compound & symmetry & method & α at 589 nm (direct transitions only) [per μm] \\
\hline
Sn$_{3}$Co$_{3}$(VO$_{4}$)$_{4}$ & P2$_{1}$/c, no. 14 & ML-r²SCAN+U shifted to the HSE06 gap & 0.0 \\